Surrogate-model predictions.

With ML-r2SCAN with hybrid band edges, we obtain for ML WS₂ covered by AcN₀.₂₇O₁.₀₉ (remark: a learned potential made the glass; this method failed a lab check) a conduction band offset (barrier for electrons) of 2.04 eV.
With ML-r2SCAN with hybrid band edges, we obtain for 4H-SiC covered by Al₀.₅Zr₀.₅O₀.₇N₀.₇ (remark: a learned potential made the glass; this method failed a lab check) a conduction band offset (barrier for electrons) of -0.07 eV.